Surrogate-model predictions

At the ML-estimated HSE06 level, F on N's site next to Zr on Ga's site in wurtzite GaN shows a binding energy of the pair in charge state +3 of -1.03 eV.
According to surrogate HSE06, a single As atom replacing Si and substitutional B on the Si site on neighbouring sites in α-quartz SiO2 (space group P3221) has a binding energy of the -2 complex of -0.58 eV.
According to surrogate HSE06, the nearest-neighbour configuration of C on the O sublattice and H at an interstitial site in rhombohedral LaAlO3 (space group R-3c) has a neutral-state association energy of 3.93 eV.
According to ML-HSE06, a Cu_i interstitial beside an extra, interstitial Cu atom in monoclinic HfO2 has a binding energy for all-neutral constituents of 1.31 eV.
At the surrogate HSE06 level, the Mg_Sn-Cu_i pair in rutile SnO2 (space group P42/mnm) shows a pair binding energy (Mg_Sn(-1) + Cu_i(+2) → Mg_Sn–Cu_i(+1)) of 2.6 eV.
At the surrogate HSE06 level, a missing Al atom paired with interstitial Li in α-Al2O3 shows a neutral-state association energy of 8.81 eV.
At the surrogate HSE06 level, Al on Ga's site next to Ga on Sb's site in cubic GaSb shows a binding energy (positive if they attract) (Al_Ga(0) + Ga_Sb(-1) → Al_Ga–Ga_Sb(-1)) of 0.14 eV.
According to surrogate HSE06, the Hf_In-P_In complex in bixbyite In2O3 (space group Ia-3) has a binding energy (positive if they attract) (Hf_In(+1) + P_In(+2) → Hf_In–P_In(+3)) of -0.25 eV.
According to ML-predicted HSE06, the Ag_Si substitutional defect paired with interstitial Cu at nearest-neighbour distance in diamond cubic Si has a binding energy (Fermi level at mid-gap) of 0.77 eV.
According to surrogate HSE06, In substituting for Ge directly beside Na on the Ge sublattice in alpha-quartz GeO2 has a binding energy of the -1 complex of 1.12 eV.
At the ML-estimated HSE06 level, In on Si's site next to interstitial N in 4H-SiC shows an equilibrium binding energy at the valence band's top of 0.86 eV.
At the surrogate HSE06 level, the nearest-neighbour configuration of the C_i defect and one Mg atom in place of a host Ge atom in germanium shows a pair binding energy at total charge -1 of 1.21 eV.
At the surrogate HSE06 level, an extra, interstitial C atom beside substitutional Ag on the Zn sublattice in wurtzite ZnO shows a binding energy (positive if they attract) (Ag_Zn(0) + C_i(+1) → Ag_Zn–C_i(+1)) of 1.7 eV.
At the surrogate HSE06 level, the 1NN complex of one In atom in place of a host Zn atom with Be at a site normally held by Zn in zinc-blende ZnSe shows a binding energy (positive if they attract) (Fermi level at mid-gap) of 0.1 eV.
At the surrogate HSE06 level, a manganese atom at an interstitial site beside rhenium substituting for copper in cuprite Cu2O shows a binding energy of the neutral pair of 0.76 eV.
According to estimated HSE06, a nearest-neighbor pair of a H_i interstitial and Na at a Ga site in zinc-blende GaAs has a binding energy with the Fermi level at the conduction band's bottom of 0.42 eV.